Surrogate-model predictions

Cd(0001) on TiSi(210) (FeB structure); ML-predicted r2SCAN+rVV10 (remark: this method has passed no lab check, and failed one on pairs that react); work of separation: 1.39 J/m²